Machine-learning estimates, not calculations

Formula  Theory  Remark  Work of separation [J/m2]
MgB9N(01-15) (R-3m) on top of FeAs2(010) (Pnnm)  estimated r2SCAN+rVV10  -  2.2
Ba2TiSi2O8(100) (P4bm) on top of GeO2(101) (P42/mnm)  estimated r2SCAN+rVV10  -  1.2
WC(10-11) (P-6m2) on top of TaAs(103) (I41md)  estimated r2SCAN+rVV10  -  2.9
Fe(110) on WSi2(101) (molybdenum disilicide structure)  estimated r2SCAN+rVV10  this method has passed no lab check, and failed one on pairs that react  4.3
R-3m SrSn2As2(0001) on Pnnm Pd2B(110)  estimated r2SCAN+rVV10  -  1.4
Ta5Ge3(110) (I4/mcm) on top of TiGa3(101) (I4/mmm)  estimated r2SCAN+rVV10  -  4
Cu(001) bonded to W2B(101)  estimated r2SCAN+rVV10  this method has passed no lab check, and failed one on pairs that react  4
Cu3TaS4(110) (P-43m) on top of Ba2TiO4(10-1) (P21/c)  estimated r2SCAN+rVV10  -  1
P6222 TaGe2(0001) on Fm-3m Mg2Si(110)  estimated r2SCAN+rVV10  this method failed a lab check: work of separation  1.9
Ibam SiSe2(110) on P-4m2 AlInAs2(001) [zincblende (100)]  estimated r2SCAN+rVV10  -  0.3
Pm-3m LaMg(100) on Fm-3m ZrC(100)  estimated r2SCAN+rVV10  -  1.8
MgAg(111) (Pm-3m) on top of Li2Te(111) (Fm-3m)  estimated r2SCAN+rVV10  this method failed a lab check: work of separation  1